# Values estimated by a neural network for possibly hypothetical materials

With ML-DFT (r2SCAN), we obtain for KDyP2S6 (P21) an effective hole mass of 2.39 m0.
With ML-DFT (r2SCAN), we obtain for a (100) slab of monoclinic Co1 Fe1 K1 O8 P2 (P2₁/c) an IP of 5.47 eV.
Calculations on a-Ga–Ge–Sb–Se (8 at.% Ga, 12 at.% Ge, 13 at.% Sb and 67 at.% Se) with ML-r2SCAN+rVV10 (remark: a learned potential made the glass) yield a Young modulus of 18.5 GPa.
Calculations on monoclinic Ba1 Eu2 I6 (C2/m) with ML-r2SCAN+rVV10 yield a predicted VBM–CBM gap of 1.13 eV.